Estimated by a model fitted to DFT

rock-salt TbAs (100) on an orthorhombic ZrSi (010) substrate by ML-r2SCAN+rVV10 → work per unit area to separate the interface into two free surfaces 1.33 J/m^2
fcc Pd (100) on a tetragonal Cu2ZnGeSe4 (101) substrate by ML-r2SCAN+rVV10 (remark: this method failed a lab check: work of separation) → work per unit area to separate the interface into two free surfaces 2.46 J/m^2
Im-3m Ir3Ge7(110) on Fm-3m Rb2Te(110) by ML-r2SCAN+rVV10 (remark: this method failed a lab check: work of separation) → work per unit area to separate the interface into two free surfaces 0.78 J/m^2
SrF2 (110)/Sn (100) interface by ML-r2SCAN+rVV10 (remark: this method failed a lab check: a work of adhesion's change between two substrates) → reversible work per unit area to separate the interface into two free surfaces 0.32 J/m^2
B-ended ScB2 (11−21)/La (001) interface by ML-r2SCAN+rVV10 (remark: this method has passed no lab check, and failed one on pairs that react) → reversible work per unit area to separate the interface into two free surfaces 3.37 J/m^2
B27-TiB (001) on a tetragonal CuAu (001) substrate by ML-r2SCAN+rVV10 → work per unit area to separate the interface into two free surfaces 4.06 J/m^2
Fm-3m Pb(100) on R-3m CdCN2(01-12) by ML-r2SCAN+rVV10 (remark: this method failed a lab check: work of separation) → work per unit area to separate the interface into two free surfaces 0.46 J/m^2
fluorite CaF2 (111) on an orthorhombic GeAsSe (001) substrate by ML-r2SCAN+rVV10 → work per unit area to separate the interface into two free surfaces 0.22 J/m^2
tetragonal Pb2ZrTiO6 (100) [perovskite (110)] on a tetragonal LaOF (100) substrate by ML-r2SCAN+rVV10 → work per unit area to separate the interface into two free surfaces 1.43 J/m^2
cubic ScPt (110) on a rhombohedral AlF3 (01-12) substrate by ML-r2SCAN+rVV10 (remark: this method failed a lab check: work of separation) → work per unit area to separate the interface into two free surfaces 0.84 J/m^2
hexagonal Pt2Si3 (10-10) on a tetragonal YSi2 (001) substrate by ML-r2SCAN+rVV10 → work per unit area to separate the interface into two free surfaces 2.09 J/m^2
cubic ZnSe (110) on a δ-UO3 (100) substrate by ML-r2SCAN+rVV10 → work per unit area to separate the interface into two free surfaces 0.74 J/m^2
orthorhombic CrB (111) on a cubic ZrRu (100) substrate by ML-r2SCAN+rVV10 → work per unit area to separate the interface into two free surfaces 4.48 J/m^2
fluorite-type NiSi2 (111) on an orthorhombic ThS2 (001) substrate by ML-r2SCAN+rVV10 (remark: this method failed a lab check: work of separation) → work per unit area to separate the interface into two free surfaces 1.05 J/m^2
hexagonal Nb5N6 (0001) on a B2 ErMg (100) substrate by ML-r2SCAN+rVV10 → work per unit area to separate the interface into two free surfaces 3.19 J/m^2
hexagonal Hf2S (10-12) on a tetragonal Ti5Se4 (110) substrate by ML-r2SCAN+rVV10 → work per unit area to separate the interface into two free surfaces 2.18 J/m^2
P-6m2 TaN(11-20) on P-62m Pd2Ge(11-21) by ML-r2SCAN+rVV10 → work per unit area to separate the interface into two free surfaces 3.18 J/m^2
Zr(0001) on IrO2(110) (rutile structure) by ML-r2SCAN+rVV10 (remark: this method has passed no lab check, and failed one on pairs that react) → reversible work per unit area to separate the interface into two free surfaces 6.06 J/m^2
Bi2O3 (010)/Ga (010) interface by ML-r2SCAN+rVV10 (remark: this method failed a lab check: a work of adhesion's change between two substrates) → reversible work per unit area to separate the interface into two free surfaces 0.88 J/m^2
NaTaO3 (001)/V (110) interface by ML-r2SCAN+rVV10 (remark: this method failed a lab check: a work of adhesion's change between two substrates) → reversible work per unit area to separate the interface into two free surfaces 2.46 J/m^2
tetragonal Sr3Ti2O7 (001) on an α-Li3N (11-20) substrate by ML-r2SCAN+rVV10 → work per unit area to separate the interface into two free surfaces 1.03 J/m^2
PbFCl-type NdSF (001) on a cubic RbBr (100) substrate by ML-r2SCAN+rVV10 → work per unit area to separate the interface into two free surfaces 0.22 J/m^2
Fm-3m Ni(100) on C2/m CoGe(110) by ML-r2SCAN+rVV10 → work per unit area to separate the interface into two free surfaces 3.75 J/m^2
rhombohedral Ge4As2Te7 (0001) on a trigonal CaMg2Sb2 (0001) substrate by ML-r2SCAN+rVV10 → work per unit area to separate the interface into two free surfaces 0.42 J/m^2
Pnma CaZrO3(010) on F-43m VFeSb(100) by ML-r2SCAN+rVV10 → work per unit area to separate the interface into two free surfaces 1.73 J/m^2
WC-type MoP (10-10) on a hexagonal ZrNi3 (10-10) substrate by ML-r2SCAN+rVV10 → work per unit area to separate the interface into two free surfaces 4.07 J/m^2
h-YInO3 (10-10) on a cubic PbSe (100) substrate by ML-r2SCAN+rVV10 → work per unit area to separate the interface into two free surfaces 1.26 J/m^2
P6/mmm BaAg5(0001) on Pna21 ZnCl2(110) by ML-r2SCAN+rVV10 (remark: this method failed a lab check: work of separation) → work per unit area to separate the interface into two free surfaces 1.07 J/m^2
TiAl-ended Ti3AlN (001)/CuPd (110) interface by ML-r2SCAN+rVV10 (remark: this method has passed no lab check, and failed one on pairs that react) → reversible work per unit area to separate the interface into two free surfaces 3.81 J/m^2
hexagonal perovskite Ba5Nb4O15 (0001) on a rhombohedral ZnTiO3 (0001) substrate by ML-r2SCAN+rVV10 → work per unit area to separate the interface into two free surfaces 1.26 J/m^2
Ga-ended Ti2GaC (0001)/Ce (001) interface by ML-r2SCAN+rVV10 (remark: this method has passed no lab check, and failed one on pairs that react) → reversible work per unit area to separate the interface into two free surfaces 2.85 J/m^2
P-62m CaAgAs(10-10) on Cmcm KCuO2(010) by ML-r2SCAN+rVV10 → work per unit area to separate the interface into two free surfaces 1.34 J/m^2